Estimates for ideal, clean interfaces

Calculations on C49 ZrSi₂(010)/tetragonal Cr₅B₃(001) with ML-estimated r²SCAN+rVV10 yield an ideal work of separation of 6.29 J/m^2. With ML-estimated r²SCAN+rVV10, we obtain for fcc Ag(110)/cubic YPd₃(111) an ideal work of separation of 2.34 J/m^2. With ML-estimated r²SCAN+rVV10, we obtain for the interface between Ir(001) and rock salt-type BaO(110) (remark: this method failed a lab check: a work of adhesion's change between two substrates) an ideal work of separation of 1.62 J/m^2. With ML-estimated r²SCAN+rVV10, we obtain for hexagonal Pt₂B(0001)/monoclinic Ni₃Sn₄(100) an ideal work of separation of 3.37 J/m^2. Calculations on cubic Yb(110)/rhombohedral KLaO₂(101̄4) with ML-estimated r²SCAN+rVV10 (remark: this method failed a lab check: work of separation) yield an ideal work of separation of 0.89 J/m^2. With ML-estimated r²SCAN+rVV10, we obtain for Pm-3m ZrIr3(100) on Pnma AlO2H(100) (remark: this method failed a lab check: work of separation) an ideal work of separation of 1.32 J/m^2. Calculations on hexagonal Pd₂Si(112̄1)/monoclinic Nb₂O₅(100) with ML-estimated r²SCAN+rVV10 (remark: this method failed a lab check: work of separation) yield an ideal work of separation of 1.27 J/m^2. Calculations on orthorhombic Ta₅B₆(010)/hexagonal Ti₅Si₃(101̄1) with ML-estimated r²SCAN+rVV10 yield an ideal work of separation of 4.77 J/m^2.